Rough figures, taken from calculations and perturbed at random

According to approximate hybrid DFT (HSE06), a defect pair of a tungsten-site vacancy and a tungsten-site vacancy in 2H-WSe2 (remark: v_W–v_W(-3) may not be converged) has a (−2/−3) thermodynamic transition level above the valence band edge of 1.86 eV.

At the approximate hybrid DFT (HSE06) level, Sn on Ga's site next to interstitial O in InGaZnO4 (P2/m) (an ordered alloy) shows a pairing energy for (Sn_Ga-O_i)[−1] from Sn_Ga[+1] + O_i[−2] (energy released on pairing) of 1.3 eV.

At the approximate hybrid DFT (HSE06) level, a defect pair of zinc replacing gallium and iron replacing gallium in β-Ga2O3 shows a (+2/+1) thermodynamic transition level below the conduction band edge of 3.69 eV.

According to approximate hybrid DFT (HSE06), a defect pair of gallium replacing zinc and silver replacing zinc in B4 ZnO has a pairing energy for Fermi energy at mid-gap (energy released on pairing) of 0.79 eV.

At the approximate hybrid DFT (HSE06) level, N on O's site next to Sc on Mg's site in MgO (Fm-3m) shows a pairing energy for (N_O-Sc_Mg)[0] from N_O[−1] + Sc_Mg[+1] (energy released on pairing) of 0.76 eV.

At the approximate hybrid DFT (HSE06) level, a defect pair of silicon replacing zirconium and germanium replacing zirconium in monoclinic ZrO2 shows a pairing energy for Fermi level at the host's own trapped hole's level (energy released on pairing) of 0.23 eV.

According to approximate hybrid DFT (HSE06), a defect pair of the carbon self-interstitial and a substitutional germanium dopant in cubic diamond (C) has a pairing energy for (Ge_C-C_i)[−1] from Ge_C[0] + C_i[−1] (energy released on pairing) of 2.57 eV.

According to approximate hybrid DFT (HSE06), a defect pair of niobium replacing molybdenum and chlorine replacing sulfur in 2H-MoS2 (No. 194) has a pairing energy for (Cl_S-Nb_Mo)[0] from Cl_S[+1] + Nb_Mo[−1] (energy released on pairing) of 0.56 eV.

According to approximate hybrid DFT (HSE06), a defect pair of a hydrogen interstitial defect and calcium replacing aluminum in α-Al2O3 has a pairing energy for (Ca_Al-H_i)[+1] from Ca_Al[0] + H_i[+1] (energy released on pairing) of 0.72 eV.

At the approximate hybrid DFT (HSE06) level, Lu on Hf's site next to Lu on Hf's site in monoclinic HfO2 (P21/c) shows a pairing energy for Fermi energy at the conduction band edge (energy released on pairing) of -0.58 eV.

According to approximate hybrid DFT (HSE06), the fluorine–vacancy pair moving on the oxygen sublattice in bixbyite Y2O3 (3+ charge state) (remark: The guest and the vacancy have formal charges of one sign, so they may repel, and be kept together only by the definition) has a three-dimensional migration energy of 0.92 eV.

According to approximate hybrid DFT (HSE06), a defect pair of a gallium-site vacancy and sulfur replacing arsenic in zincblende GaAs (No. 216) has a (−1/−2) thermodynamic transition level above the valence band edge of 0.6 eV.

At the approximate hybrid DFT (HSE06) level, a defect pair of a silicon vacancy and a substitutional platinum dopant in c-Si shows a pairing energy for neutral defects (energy released on pairing) of 2.52 eV.

According to approximate hybrid DFT (HSE06), Ga on Si's site next to O on C's site in 4H-SiC (P63mc) has a (0/−1) thermodynamic transition level above the valence band edge of 2.79 eV.

At the approximate hybrid DFT (HSE06) level, a defect pair of tin replacing silicon and hafnium replacing silicon in low quartz (SiO2) shows a pairing energy for (Hf_Si-Sn_Si)[+1] from Hf_Si[0] + Sn_Si[0] + h⁺ (energy released on pairing) of 0.37 eV.

According to approximate hybrid DFT (HSE06), Be on Ga's site next to Ca on Ga's site in wurtzite GaN (P63mc) has a (0/−1) thermodynamic transition level above the valence band edge of 0.64 eV.

According to approximate hybrid DFT (HSE06), a defect pair of yttrium replacing zirconium and lanthanum replacing zirconium in zircon (ZrSiO4) (remark: a lower state of La_Zr–Y_Zr(+1) may be missing) has a pairing energy for Fermi energy at the valence band edge (energy released on pairing) of 0.07 eV.

According to approximate hybrid DFT (HSE06), a defect pair of an indium-site vacancy and tin replacing indium in zincblende InP (No. 216) (remark: Sn_In–v_In(0) can rearrange into a lower defect; Sn_In–v_In can rearrange into a lower defect; v_In(0) can rearrange into a lower defect; the host may rearrange around v_In(0); v_In can rearrange into a lower defect) has a pairing energy for neutral defects (energy released on pairing) of 1.36 eV.

At the approximate hybrid DFT (HSE06) level, F on O's site next to N on O's site in cubic Sc2O3 (Ia-3) shows a pairing energy for (F_O-N_O)[−2] from F_O[−1] + N_O[−1] (energy released on pairing) of -0.02 eV.

According to approximate DFT (r2SCAN), interstitial titanium diffusion in garnet Al5Y3O12 (2+ charge state, unpaired electrons: 2) has a three-dimensional migration energy of 0.67 eV.

According to approximate hybrid DFT (HSE06), interstitial silver diffusion in fluorite-type CaF2 (1+ charge state) (remark: r2SCAN's barrier changed by -0.33 eV from the smaller supercell to the larger, so it may not be converged in the cell's size) has a three-dimensional migration energy of 2.2 eV.

At the approximate hybrid DFT (HSE06) level, Al on In's site next to Ga on In's site in bixbyite In2O3 (Ia-3) shows a pairing energy for Fermi energy at the conduction band edge (energy released on pairing) of -0.34 eV.

According to approximate hybrid DFT (HSE06), a defect pair of lithium replacing beryllium and fluorine replacing oxygen in α-BeO has a pairing energy for (F_O-Li_Be)[0] from F_O[+1] + Li_Be[−1] (energy released on pairing) of 1.28 eV.

At the approximate hybrid DFT (HSE06) level, interstitial bromine diffusion in β-Si3N4 (1+ charge state) shows a migration barrier along [0 0 1] of 0.4 eV.